crystal, space group, functional, bulk modulus [GPa]
Sc2Sn2O5, P2/c, ML-r²SCAN+U+rVV10, 53
thorium germanate (ThGeO4), "I4_1/amd, No. 141", ML-DFT (r2SCAN), 169
BaSc2TiIn2F14, "P-1, No. 2", ML-DFT (r2SCAN), 24.5
MgFe2Bi, "P4/nmm, No. 129", ML-DFT-PBEsol, 57
Y9Zn2Ge3O20, "P-62c, No. 190", ML-DFT (r2SCAN), 139
Cs3Se4, Pm, ML-r²SCAN+rVV10, 13.9
HfCu2B2PbSe7, "I-43m, No. 217", ML-DFT (r2SCAN), 61
Sc5ZnAl4, "P4/mmm, No. 123", ML-DFT (r2SCAN), 81